Estimated by a model fitted to DFT

crystal	theory	remark	work of separation [J m-2]
tetragonal V$_8$N (100)/TaN (11$\bar{2}$0) [P$\bar{6}$2m] junction	surrogate r²SCAN+rVV10	-	5.4
tetragonal PtS (100)/hexagonal SrIn$_2$P$_2$ (0001) junction	surrogate r²SCAN+rVV10	-	2.18
cubic Cu$_3$Au (110)/cubic Dy$_2$O$_3$ (110) junction	surrogate r²SCAN+rVV10	this method failed a lab check: work of separation	1.62
orthorhombic BaI$_2$ (001)/rhombohedral Ba$_2$PCl (0001) junction	surrogate r²SCAN+rVV10	-	0.38
Fm-3m TaN(100) on P-421m BaS3(001)	surrogate r²SCAN+rVV10	this method failed a lab check: work of separation	1.63
R-3m SrCN2(01-12) on R-3c LaAlO3(10-14)	surrogate r²SCAN+rVV10	-	1.27
cubic PdGa (100)/cubic ZrO$_2$ (110) junction	surrogate r²SCAN+rVV10	this method failed a lab check: work of separation	1.17
cubic YZn (111)/cubic HoTe (100) junction	surrogate r²SCAN+rVV10	-	1.58
P6/mmm SrPd5(0001) on P63/mmc Co(10-11)	surrogate r²SCAN+rVV10	-	3.47
Ta(110) on WO3(−101) (monoclinic tungsten trioxide structure)	surrogate r²SCAN+rVV10	this method failed a lab check: a work of adhesion's change between two substrates	1.9
cubic IrAs$_3$ (110)/cubic NaBr (100) junction	surrogate r²SCAN+rVV10	-	0.44
rhombohedral TlBiTe$_2$ (10$\bar{1}$4)/trigonal AgScSe$_2$ (10$\bar{1}$0) junction	surrogate r²SCAN+rVV10	-	0.46
monoclinic TaSb$_2$ (001)/SiO$_2$ (110) [I$\bar{4}$2d] junction	surrogate r²SCAN+rVV10	this method failed a lab check: work of separation	2
cubic LaSe (100)/TaN (10$\bar{1}$0) [P$\bar{6}$2m] junction	surrogate r²SCAN+rVV10	-	2.3
tetragonal CuAl$_2$ (110)/hexagonal CdSe (10$\bar{1}$0) junction	surrogate r²SCAN+rVV10	this method failed a lab check: work of separation	0.96
hexagonal Mo$_2$GaC (10$\bar{1}$0)/cubic Xe (110) junction	surrogate r²SCAN+rVV10	this method failed a lab check: work of separation	0.18
cubic Co$_2$FeAl (111)/hexagonal TaSi$_2$ (0001) junction	surrogate r²SCAN+rVV10	-	4.65
hexagonal Co (10$\bar{1}$1)/cubic MgO (100) junction	surrogate r²SCAN+rVV10	this method failed a lab check: work of separation	0.9
tetragonal Mo$_2$N (100)/hexagonal Ru (10$\bar{1}$0) junction	surrogate r²SCAN+rVV10	-	4.52
I-42d CuGaSe2(110) on Pbca ZnAs(010)	surrogate r²SCAN+rVV10	-	0.68
orthorhombic FeAl$_3$Si$_2$ (110)/hexagonal YCu$_5$ (10$\bar{1}$0) junction	surrogate r²SCAN+rVV10	-	2.75
hexagonal MoTe$_2$ (0001)/tetragonal PbBrF (001) junction	surrogate r²SCAN+rVV10	-	0.26
tetragonal Zr$_3$Si (100)/cubic FeS$_2$ (100) junction	surrogate r²SCAN+rVV10	this method failed a lab check: work of separation	3.31
Ca (001) coating on SrMoO$_3$ (110)	surrogate r²SCAN+rVV10	this method has passed no lab check, and failed one on pairs that react	1.68
tetragonal Ta$_2$B (001)/cubic Li (111) junction	surrogate r²SCAN+rVV10	-	2.31
F-43m ZnSe(110) on Pm-3m SrZrO3(110)	surrogate r²SCAN+rVV10	-	1.2
Fm-3m Cu(100) on I4/mcm Ba3SiO5(110)	surrogate r²SCAN+rVV10	this method failed a lab check: work of separation	1.07
cubic CdF$_2$ (111)/cubic Li$_2$O (111) junction	surrogate r²SCAN+rVV10	-	0.54
tetragonal NiF$_2$ (100)/cubic K$_2$O (110) junction	surrogate r²SCAN+rVV10	-	1.3
P4/mmm NbIr(101) on I-42d SiO2(001)	surrogate r²SCAN+rVV10	this method failed a lab check: work of separation	2.73
trigonal Ni$_2$In$_3$ (0001)/cubic HfB$_{12}$ (111) junction	surrogate r²SCAN+rVV10	-	2.44
F-43m AlSb(100) on R-3m CuRhO2(01-12)	surrogate r²SCAN+rVV10	-	2.03